Machine-learning estimates, not calculations

R-3m RbTmO2(10-14) on Pm-3m CsAu(110) was studied in estimated r2SCAN+rVV10, where its work of separation W_sep equals 0.43 J m⁻².
Within estimated r2SCAN+rVV10, AlB2-type YSi2(10-11) with a ZrTe2(0001) overlayer is found to have a work of separation W_sep of 0.49 J m⁻².
BiInO3(100) with a Pd3Sn(110) overlayer was studied in estimated r2SCAN+rVV10 (remark: this method failed a lab check: work of separation), where its work of separation W_sep equals 1.46 J m⁻².
MgSe2(100) with a WB(112) overlayer was studied in estimated r2SCAN+rVV10 (remark: this method failed a lab check: work of separation), where its work of separation W_sep equals 1.46 J m⁻².
Within estimated r2SCAN+rVV10, Li3P(0001) with a ZnGeO3(0001) overlayer is found to have a work of separation W_sep of 1.68 J m⁻².
Within estimated r2SCAN+rVV10, WB(110) (α-MoB type) covered by Cu(111) (remark: this method has passed no lab check, and failed one on pairs that react) is found to have a work of separation W_sep of 3.44 J m⁻².
Sr3As4(010) with a GaP(100) overlayer was studied in estimated r2SCAN+rVV10, where its work of separation W_sep equals 0.96 J m⁻².
Within estimated r2SCAN+rVV10, TiB2(0001) with a Mg(10-11) overlayer is found to have a work of separation W_sep of 3.33 J m⁻².
Pmmn RuB2(110) on P21/m ZrTe3(10-1) was studied in estimated r2SCAN+rVV10, where its work of separation W_sep equals 1.53 J m⁻².
ZrNi3(0001) with an YbIn(100) overlayer was studied in estimated r2SCAN+rVV10, where its work of separation W_sep equals 3 J m⁻².
NaHoS2(10-14) with an YGe3(010) overlayer was studied in estimated r2SCAN+rVV10 (remark: this method failed a lab check: work of separation), where its work of separation W_sep equals 1.52 J m⁻².
Within estimated r2SCAN+rVV10, NbTe2(20-1) with a NbC(100) overlayer is found to have a work of separation W_sep of 0.94 J m⁻².
I4/mmm TaNi2(001) on R-3m AgInO2(01-12) was studied in estimated r2SCAN+rVV10 (remark: this method failed a lab check: work of separation), where its work of separation W_sep equals 2.5 J m⁻².
Within estimated r2SCAN+rVV10, TiC(110) (rock salt type) covered by TiAl(101) (remark: this method has passed no lab check, and failed one on pairs that react) is found to have a work of separation W_sep of 4.47 J m⁻².
Within estimated r2SCAN+rVV10, Fm-3m CoSi2(111) on P63mc GaN(0001)B (remark: this method failed a lab check: work of separation) is found to have a work of separation W_sep of 2.28 J m⁻².
P63/mmc PtSn(10-11) on I41/amd Mo2N(001) was studied in estimated r2SCAN+rVV10, where its work of separation W_sep equals 2.78 J m⁻².
Within estimated r2SCAN+rVV10, Ag3Sn(100) with a LaGa2(10-11) overlayer is found to have a work of separation W_sep of 1.65 J m⁻².
Within estimated r2SCAN+rVV10, SiGe(110) with a trigonal Si3N4(10-10) overlayer is found to have a work of separation W_sep of 2.38 J m⁻².
Within estimated r2SCAN+rVV10, Fm-3m NaCl(100) on Cmme Pb2OClF(111) is found to have a work of separation W_sep of 0.31 J m⁻².
TlAgTe(001) with an Os(0001) overlayer was studied in estimated r2SCAN+rVV10 (remark: this method failed a lab check: work of separation), where its work of separation W_sep equals 2.11 J m⁻².
BaBr2(001) with a TaSi2(0001) overlayer was studied in estimated r2SCAN+rVV10 (remark: this method failed a lab check: work of separation), where its work of separation W_sep equals 1.03 J m⁻².
Within estimated r2SCAN+rVV10, BaMoO3(100) with a Sn(100) overlayer is found to have a work of separation W_sep of 1.13 J m⁻².
Within estimated r2SCAN+rVV10, MgSb2O6(100) with a BaMg2Sb2(10-11) overlayer is found to have a work of separation W_sep of 0.97 J m⁻².
AlP(110) with a NdAlO3(10-14) overlayer was studied in estimated r2SCAN+rVV10, where its work of separation W_sep equals 1.66 J m⁻².